ML estimates for possibly hypothetical materials (not calculations):

Calculations on the a-Hf₂Pr₂O₇/4H-SiC heterojunction with ML-r2SCAN with hybrid band edges (remark: a learned potential made the glass; this method failed a lab check; 4f levels left out) yield a conduction band offset of Hf₂Pr₂O₇ with respect to 4H-SiC of 0.44 eV.

With ML-r2SCAN with hybrid band edges, we obtain for amorphous La0.8Ta0.2O1.7 on GaN (remark: a learned potential made the glass; this method failed a lab check) a conduction band offset of La₀.₈Ta₀.₂O₁.₇ with respect to GaN of 1.86 eV.

With ML-r2SCAN with hybrid band edges, we obtain for amorphous Sc0.9Ta0.1O1.6 on GaN (remark: a learned potential made the glass; this method failed a lab check) a conduction band offset of Sc₀.₉Ta₀.₁O₁.₆ with respect to GaN of 1.69 eV.

Calculations on amorphous Y0.8Mg0.2O1.4 on monolayer MoTe2 with ML-r2SCAN with hybrid band edges (remark: a learned potential made the glass; this method failed a lab check) yield a conduction band offset of Y₀.₈Mg₀.₂O₁.₄ with respect to MoTe₂ of 2.85 eV.

Calculations on the a-InO₁.₀₉N₀.₂₇/GaN heterojunction with ML-r2SCAN with hybrid band edges (remark: a learned potential made the glass; this method failed a lab check) yield a conduction band offset of In₁O₁.₀₉N₀.₂₇ with respect to GaN of -1.59 eV.

With ML-r2SCAN with hybrid band edges, we obtain for the a-Ge₀.₇Hf₀.₃O₁.₇₁N₀.₁₉/InGaP₂ heterojunction (remark: a learned potential made the glass; this method failed a lab check) a conduction band offset of Ge₀.₇Hf₀.₃O₁.₇₁N₀.₁₉ with respect to InGaP₂ of 1.21 eV.

Calculations on the a-AlTaO₄/SiGe heterojunction with ML-r2SCAN with hybrid band edges (remark: a learned potential made the glass; this method failed a lab check) yield a conduction band offset of AlTaO₄ with respect to SiGe of 1.39 eV.

Calculations on amorphous Ta0.9La0.1O2.4 on 4H-SiC with ML-r2SCAN with hybrid band edges (remark: a learned potential made the glass; this method failed a lab check) yield a conduction band offset of Ta₀.₉La₀.₁O₂.₄ with respect to 4H-SiC of 0.37 eV.